Machine-learning estimates for real and hypothetical materials

At the ML-hybrid DFT (HSE06) level, a substitutional nitrogen impurity at the sulfur site in Cu2HgIn2S5 in #8 (remark: further charges may be stable) shows a (1-/0) acceptor level above the valence band of 0.02 eV.
According to ML-DFT (r2SCAN), YMgNi4 in #139 has a plasma energy ħω_p of 3.31 eV.
At the ML-r2SCAN with HSE06 band edges level, a substitutional fluorine impurity at the oxygen site in ordered Ga0.5Al1.5O3 in #2 (at the allowed chemical potentials that minimize its formation energy) (remark: further charges may be stable) shows a defect formation enthalpy with the Fermi energy at midgap of 0.19 eV.
At the ML-r2SCAN, quasi-harmonic to first order level, Hf2Ni9Ge in #123 shows a direction-averaged linear expansion coefficient α_L(300 K) computed with the r2SCAN functional of 10.4 10⁻⁶/K.
According to an ML model of the study of a defect (r2SCAN, against HSE06's band edges), hydrogen at an interstitial site in ordered Mg0.25Cd0.75O in #215 (remark: further charges may be stable) has a defect formation enthalpy at mid-gap E_F under the growth conditions most favourable to the defect of -0.47 eV.
According to ML-DFT (r2SCAN), the Se_Sr–Sr_Se double antisite in SrB4Se7 in #31 (charge: 0) has a total energy change on exchanging the positions of two nearby atoms of 4.91 eV.
At the ML-DFT (r2SCAN) level, the (110) surface of RhCu47Sn16 in Cm shows a surface energy of 1.06 J m⁻².
At the ML-DFT (r2SCAN) level, Sr3Pb on amorphous HfSiO4 (remark: a learned potential made the glass) shows an ideal work of separation with unrelaxed surfaces of 2.42 J m⁻².
According to ML-DFT (r2SCAN), CaMgSc12Al4 in #136 has a bulk modulus B of 61 GPa.
According to ML-HSE06 with spin–orbit coupling, InAs1−xPx (x = 0.5625)/In0.3125Al0.0625Ga0.625As0.75P0.25 grown on GaAs(001) (remark: this method failed a lab check) has a CBO (second layer − the first layer) of 0.27 eV.
According to ML-DFT (r2SCAN), Ir2Si on InP(001) has an interface energy of 0.77 J m⁻².
According to ML-hybrid DFT (HSE06), amorphous As6Si10Se70Te14 (remark: a learned potential made the glass) has an estimated band gap excluding tail states of 2.00 eV.